Machine-learning estimates, not calculations

* diamond (carbon), Ge–Ga defect pair (Ge_C–Ga_C): ML-HSE06 pair binding energy for neutral defects (positive means attraction) -0.82 eV
* cubic Y2O3 [Ia-3], Ga on Y's site next to Mg on Y's site: ML-estimated HSE06 pair binding energy for neutral defects (positive means attraction) 0.5 eV